Machine-learned estimates follow: all values approximate what the named method would give, and none is a calculation or measurement. Some random noise has been added.

The ML-predicted HSE06 prediction for the neutral binding energy (referenced to the two isolated neutral defects, positive if pairing is favoured) of the Na adatom immediately neighbouring the Bi_S substitutional defect in monolayer WS2 is about 1.61 eV.
ML-predicted HSE06 puts the complex binding energy for neutral pair from neutral constituents (positive if bound) for a pair made of a strontium-on-molybdenum substitution and a gold-on-molybdenum substitution in 2H-MoS2 (P63/mmc) at 0.78 eV.
The value we adopt for the ML-predicted HSE06 binding energy (positive if they attract) (between neutral defects) of a Li–P defect pair (Li_Ce–P_Ce) in fluorite CeO₂ is 3.0 eV.
ML-predicted HSE06 | the S-Ca pair (S_O–Ca_Zr) in zircon (ZrSiO₄) | Eb for neutral pair from neutral constituents (positive means attraction) | 1.1 eV
Evaluating the Eb (neutral pair from neutral constituents, isolated defects minus complex) for Br on As's site next to Si on As's site in B3 AlAs with ML-predicted HSE06 gives about 1.99 eV.
In the ML-predicted HSE06 description of the O–Se complex (OAs–SeAs) in zincblende boron arsenide, the binding energy (positive if they attract) (between neutral defects) is 1.3 eV.
As for a fluorine–silver defect pair (F_O–Agᵢ) in θ-Al₂O₃, the pair binding energy (neutral pair from neutral constituents, energy released on pairing) with ML-predicted HSE06 comes out at -0.1 eV.
Estimated binding energy E_b (neutral defects, > 0 is attractive) for Ag on Ga's site next to interstitial C in zinc-blende GaP (F-43m) (ML-predicted HSE06): 1.33 eV.
Going by ML-predicted HSE06, the pairing energy (neutral pair from neutral constituents, energy released on pairing) for a hydrogen–tellurium defect pair (HO–TeO) in ceria (CeO2) (Fm-3m) should be 0.7 eV.
The ML-predicted HSE06 value of the pair binding energy (neutral pair from neutral constituents, positive = bound) for a nearest-neighbor Si_O–Si_O pair in Cu2O (cuprous oxide) (#224) is -0.30 eV.
